BeMoO4 (C2/m); ML-GW (G₀W₀@r2SCAN); estimated electronic band gap 5.8 eV
BaUHfS6 (P-31c, #163); ML-DFT-HSE06; estimated electronic band gap 2.2 eV
BiPdPtO6 (P-31c); ML-DFT-HSE06; estimated electronic band gap 0.0 eV
Rb2OsS2F4 (C2/m, #12); ML-DFT-HSE06; estimated electronic band gap 2.5 eV